Formula & Space group & Case & Functional & Remark & Result \\
\hline
Zn3Al2Te6 & C2 & (100) surface & ML-r2SCAN+rVV10 & - & ionization energy 5.40 eV \\
Be2B2O5 & C2/c & - & ML-HSE06 & - & predicted band gap 9.24 eV \\
NaCoO2 (sodium cobalt oxide) & I4_1/amd & 300 K & ML-r2SCAN+U & - & isotopically pure lattice thermal conductivity 24.7 W/(m K) \\
a-ScHfZnOx (Sc:Hf:Zn = 49:38:13) & - & - & ML-r2SCAN+rVV10 & a learned potential made the glass & density 6.53 g/cm³ \\
NaCa2Si3O8(OH) & P-1 & point defect Vac_Si & ML-HSE06 & further charges may be stable & transition level above valence band (+1/0) 1.75 eV \\
BaTiNb4O13 & Cmcm & - & ML-r2SCANh & without LO-TO splitting & highest zone-center phonon 949 cm⁻¹ \\
Mg3Al2As4 (magnesium aluminum arsenide) & Pnma & (001) surface plane & ML-r2SCAN+rVV10 & - & surface energy 0.83 J/m² \\
Sr2GaNbO6 (strontium gallium niobium oxide) & I4/m & point defect Mo_Nb & ML-r2SCAN with HSE06 band edges & further charges may be stable & transition level above valence band (0/-1) 4.09 eV \\
CaMg2F6 (calcium magnesium fluoride) & P4_2/mnm & - & ML-r2SCAN & - & electron effective mass 0.57 electron masses \\
Ag5AsSe4Cl2 & Cc & - & ML-r2SCAN & - & hole mass 1.54 m_e \\
R-3m KDyS2(10-14) on P42/mnm SnO2(110) & - & - & ML-r2SCAN+rVV10 & this method failed a lab check & work of separation 0.94 J/m² \\
Hf2Si(211) (I4/mcm)/BeO(11-20) (P6_3mc) & - & - & ML-r2SCAN+rVV10 with HSE06 band edges & this method failed a lab check & electron barrier 4.68 eV \\
Na4MoSe5 (sodium molybdenum selenide) & P2_12_12_1 & - & ML-evGW0 & - & predicted band gap 1.67 eV \\
Ga14AlSn intermetallic & P4/mmm & - & ML-r2SCAN & - & predicted band gap 0.00 eV \\
amorphous Ag16P84 & - & - & ML-r2SCAN+rVV10 & a learned potential made the glass & formation energy 0.10 eV/atom \\
RbYbAsH & I4/m & - & ML-r2SCAN+rVV10 & - & predicted band gap 0.06 eV \\
MgTe2(100) (Pa-3) on top of SiO2(10-10) (P3_221) & - & - & ML-r2SCAN+rVV10 with HSE06 band edges & - & valence offset (film less substrate) 4.10 eV \\
RbNdMo2O8 & Pbcn & Zn on Nd's site & ML-r2SCAN with HSE06 band edges & further charges may be stable; 4f levels left out & transition level above valence band (+1/0) 1.03 eV \\
Pb3Se2S (001) surface & Pnma & - & ML-r2SCAN & - & ionization energy 4.71 eV \\
Im-3m K(110) on P21/m HfSe3(101) & - & - & ML-r2SCAN+rVV10 with HSE06 band edges & this method failed a lab check & electron barrier 0.42 eV \\
HfZr3O8 (hafnium zirconium oxide) & P1 & point defect Zn_Hf & ML-HSE06 & further charges may be stable & transition level above valence band (+1/0) 0.72 eV \\
SrZr0.5Sn0.5O3/PbHf0.25Sn0.75O3 heterostructure (substrate: KTa0.25Nb0.75O3(001)) & - & - & an ML model of a dielectric-dependent hybrid+SOC & this method failed a lab check & hole barrier from the first layer into the second -1.18 eV \\
a-Sn–Se–S (26 at.% Sn, 50 at.% Se and 24 at.% S) & - & - & ML-r2SCAN+rVV10 & a learned potential made the glass & Young's modulus 19.8 GPa \\
a-Y-La-O-N (cation ratio Y:La = 73:27, N/(N+O) = 0.17) & - & - & ML-r2SCAN with HSE06's shift & a learned potential made the glass; this method failed a lab check & predicted Tauc gap 3.33 eV \\